compound; space group; system; theory; ionization potential (IP) [eV]
La6IrO12; R-3; (0001) surface, from the bulk band edges; ML-r²SCAN; 5.4
(100)-oriented monoclinic RaP2O6 surface; P21/c; from the bulk band edges; ML-r²SCAN; 7.3
Na2Ce2YNpTl2S8; P1; (100) surface, from the bulk band edges; ML-HSE06; 4.5
(010)-oriented triclinic Ga7GeTcSi7O28 surface; P1; from the bulk band edges; ML-r²SCAN; 6.2
(010)-oriented monoclinic PaCrCo4AgO12 surface; Cc; from the bulk band edges; ML-r²SCAN+U; 6.2
Na3Ba2TaN4; C2/c; (10-1) surface, from the bulk band edges; ML-HSE06; 2.3
(11-24)-oriented hexagonal Ba4Ta2O9 surface; P-62m; from the bulk band edges; ML-HSE06; 5.3
LaInO3; Pnma; (011) surface, from the bulk band edges; ML-r²SCAN; 5.4
(001)-oriented monoclinic Cs3Na3ReOsO8 surface; C2/m; from the bulk band edges; ML-r²SCAN; 1.7
(10-11)-oriented rhombohedral Ag3CuO2 surface; R-3m; from the bulk band edges; ML-r²SCAN; 5.4
(10-11)-oriented rhombohedral Sc6SeO12 surface; R-3; from the bulk band edges; ML-HSE06; 8.0
(100)-oriented monoclinic Li2Sc2B2TeO10 surface; P21/c; from the bulk band edges; ML-HSE06; 8.0
MgZr3Cu2F18; P-1; (001) surface, from the bulk band edges; ML-HSE06; 10.2
SrAlF6; C2/m; (11-1) surface, from the bulk band edges; ML-r²SCAN+U; 9.3
(110)-oriented orthorhombic OsSeS surface; Pmn21; from the bulk band edges; ML-r²SCAN; 5.1
(10-10)-oriented trigonal Ba2SrB3As3O15 surface; P3221; from the bulk band edges; ML-r²SCAN; 7.5
(001)-oriented tetragonal SrCu2O2 surface; I41/amd; from the bulk band edges; ML-HSE06; 4.4
(112)-oriented tetragonal K2CoF6 surface; I4/mmm; from the bulk band edges; ML-r²SCAN; 8.4
NiIn2AsTe2; I-4m2; (116) surface, from the bulk band edges; ML-HSE06; 5.1
(01-11)-oriented trigonal Be2B7N7Te2 surface; P3; from the bulk band edges; ML-r²SCAN; 5.1
(001)-oriented orthorhombic La2Si2O7 surface; Pnma; from the bulk band edges; ML-r²SCAN; 6.7
(10-1)-oriented monoclinic K3VO4 surface; P2/c; from the bulk band edges; ML-r²SCAN; 4.3
(110)-oriented orthorhombic La3InS6 surface; Cmc21; from the bulk band edges; ML-HSE06; 6.2
(100)-oriented cubic BaSrIrTaO6 surface; F-43m; from the bulk band edges; ML-r²SCAN+rVV10; 3.3
(10-14)-oriented rhombohedral LaAgOS surface; R-3m; from the bulk band edges; ML-r²SCAN+rVV10; 4.9
(101)-oriented tetragonal BaMnPF surface; P4/nmm; from the bulk band edges; ML-HSE06; 4.3
(001)-oriented tetragonal Ga2GeSe surface; I-42d; from the bulk band edges; ML-r²SCAN; 4.8
(201)-oriented orthorhombic ZnPdPt2O6 surface; Cmmm; from the bulk band edges; ML-HSE06; 6.5
(011)-oriented monoclinic Ba2Na3CrSiGeO10 surface; C2/c; from the bulk band edges; ML-r²SCAN+U; 4.4
NaOH·4H2O; P21/c; (010) surface, from the bulk band edges; ML-r²SCAN+rVV10; 6.1
(131)-oriented orthorhombic CaCoSe2O8 surface; Cmmm; from the bulk band edges; ML-HSE06; 7.9
(100)-oriented monoclinic CoV2O6 surface; C2; from the bulk band edges; ML-HSE06; 9.0